{"formula": "ThNiSn(110)/HfS₃(001) interface", "xc": "ML-r2SCAN+rVV10", "remark": "this method failed a lab check", "interfacial work of separation [J m⁻²]": 1.55}
{"formula": "Ba₂BiSbO₆(011̄2)/NiSi(001) interface", "xc": "ML-r2SCAN+rVV10", "remark": "this method failed a lab check", "interfacial work of separation [J m⁻²]": 1.91}
{"formula": "Zn₄Fe₃Pd₇Pt", "sg": "R3c", "xc": "ML-r2SCAN", "bare plasma frequency ωpl [eV]": 4.55}
{"formula": "CaTm2S4", "sg": "Pnma", "case": "(001) surface", "xc": "ML-RPBE", "N adsorption energy (RPBE) [eV]": 1.66}
{"formula": "WSe₂(0001)/Cu₂WS₄(001) stack", "xc": "ML-r2SCAN+rVV10 with HSE06 band edges", "valence-band edge of WSe₂ above that of Cu₂WS₄ [eV]": 1.25}
{"formula": "HgCdTe₂(100) [zincblende (110)]/GdScO₃(001) stack", "xc": "ML-r2SCAN+rVV10 with HSE06 band edges", "remark": "4f levels left out", "valence-band edge of HgCdTe₂ above that of GdScO₃ [eV]": 1.96}
{"formula": "Pbam Ti9Se2(010) on P21/c La2SiO5(100)", "xc": "ML-r2SCAN+rVV10", "remark": "this method failed a lab check", "interfacial work of separation [J m⁻²]": 1.27}
{"formula": "Ba₂Sr₃Al₆Bi₂O₁₈", "sg": "Cm", "xc": "ML-r2SCAN+U", "B0 [GPa]": 115}
{"formula": "Cu₂AgSn", "sg": "Fm3̄m", "xc": "ML-r2SCAN", "E_f [eV atom⁻¹]": 0.11}
{"formula": "MnTi₃C₂", "sg": "P3̄m1", "case": "(101̄1)-oriented surface", "xc": "ML-r2SCAN", "surface formation energy [J m⁻²]": 2.18}
{"formula": "antimony trisulfide (Sb₂S₃)", "sg": "R3̄m", "case": "(0001)-oriented surface, from the bulk band edges", "xc": "ML-r2SCAN+rVV10", "ionization potential [eV]": 5.65}
{"formula": "YH₂(110)/LaCd(111) interface", "xc": "ML-r2SCAN+rVV10", "remark": "this method failed a lab check", "interfacial work of separation [J m⁻²]": 1.61}